A fitted model's guesses for known or invented materials (not first-principles results):

Task: estimate the ML-r²SCAN+rVV10 result for glassy HfO2–TiO2–SiO2 (43 mol% HfO2, 39 mol% TiO2, 18 mol% SiO2) (remark: a learned potential made the glass).
Answer: per-atom formation energy -3.4 eV per atom

Q: What does ML-r²SCAN+rVV10 give for amorphous Sn51In40Ge9 oxide (remark: a learned potential made the glass)?
A: The per-atom formation energy is -1.8 eV per atom.

Q: What does ML-r2SCAN give for monoclinic calcium chromate (CaCrO4) [P2_1/c, no. 14]?
A: The directionally averaged lattice thermal conductivity κl at 300 K for a monoisotopic composition (Peierls–Boltzmann equation, r2SCAN) is 1.5 W/m-K.

Task: estimate the ML-r²SCAN+rVV10 result for 2L-V2CS2 (remark: this method failed a lab check).
Answer: work of adhesion (Wad) 0.40 J/m^2

Q: What does ML-r²SCAN, quasi-harmonic to first order give for MAX-phase GaTi2N?
A: The αV/3 at 300 K (r2SCAN) is 8 ppm/K.

Q: What does ML-r2SCAN give for a neutral O vacancy in SrGeRuO6 [P-31c] (O-rich)?
A: The energy of formation is 1.3 eV.

Q: What does ML-r2SCAN give for an isolated Zn solute atom in bcc silver?
A: The E_sol relative to the pure solute element is -0.1 eV.

Task: estimate the ML-r2SCAN result for amorphous Sn58N32Ag10 oxide (remark: a learned potential made the glass).
Answer: total dielectric constant (electronic + ionic) 13

Q: What does an ML model of a dielectric-dependent hybrid with spin–orbit coupling give for the interface of β-In0.25Al0.75GaO3 with β-Al1.25In0.25Ga0.5O3 grown on β-In0.25Ga1.75O3(−201) (remark: this method failed a lab check)?
A: The valence-band edge of the first layer above that of the second layer is 0.2 eV.

Task: estimate the ML-HSE06 result for tetragonal AlInMnSe4(1 0 0) surface [I-4, no. 82] (from the bulk band edges).
Answer: ionization energy 7.3 eV

Q: What does ML-r²SCAN+rVV10 give for orthorhombic In5As3Se3 [Pmm2, no. 25]?
A: The electron effective mass m* is 0.08 mₑ.

Q: What does an ML model of the study of adsorption in HSE06 (starting from r²SCAN's structures) give for tetragonal Rh2SnMo(1 1 1) surface [P4/mmm, no. 123]?
A: The HSE06 adsorption energy of O is -0.7 eV.

Q: What does ML-r2SCAN give for an Au3Pt gate electrode on a-Al2O3, with 2 O/nm² at the interface (remark: a learned potential made the glass)?
A: The work of separation with slabs frozen at the interface geometry is 1.5 J/m^2.

Q: What does ML-r²SCAN+rVV10 give for TiSiSe4 [C2/m] (at 300 K)?
A: The κ_lat without phonon-isotope scattering is 5 W/m-K.

Task: estimate the ML-r2SCAN result for tetragonal YGdCa8N2O8 [I4/m, no. 87].
Answer: static dielectric constant κ 25

Q: What does ML-HSE06 give for triclinic NbMgLi3O5 [P-1, no. 2]?
A: The optical dielectric constant is 3.6.

Task: estimate the ML-r²SCAN with HSE06 band edges result for O at the Se position in orthorhombic BeCdSe2 [Pna2_1, no. 33] (in the growth limit that most favours this defect) (remark: further charges may be stable).
Answer: midgap formation energy 2.1 eV

Task: estimate the ML-HSE06 with spin–orbit coupling result for Al0.375Ga0.625Sb/GaAs0.1875Sb0.8125 on InAs(001) (remark: this method failed a lab check).
Answer: conduction-band edge of the second layer above that of the first layer -0.5 eV

Q: What does an ML model of a dielectric-dependent hybrid with spin–orbit coupling give for the interface of BaGe0.25Hf0.75O3 with LaLu0.5Al0.5O3 grown on KTaO3(001) (remark: this method failed a lab check)?
A: The conduction-band edge of the second layer above that of the first layer is 1.2 eV.

Q: What does ML-r²SCAN+rVV10 give for P-4m2 AlInP2(001) [zincblende (100)] covered by R-3m Bi4Se3(0001) (remark: this method failed a lab check)?
A: The ideal work of separation (W_sep) is 0.5 J/m^2.

Q: What does ML-r2SCAN give for hexagonal Pb5As3O12Cl [P6_3/m, no. 176]?
A: The effective hole mass is 1.8 mₑ.

Task: estimate the ML-r²SCAN+rVV10 result for the (100) surface of Na3Ce2PuS6 [C2/m].
Answer: ionization energy 3.2 eV

Task: estimate the ML-HSE06 result for monoclinic CoZnAs4O8 [Cm, no. 8].
Answer: predicted Eg 3.9 eV

Q: What does ML-r²SCAN+rVV10 give for triclinic H14C13N6O7 [P1, no. 1]?
A: The ΔHf is -0.2 eV per atom.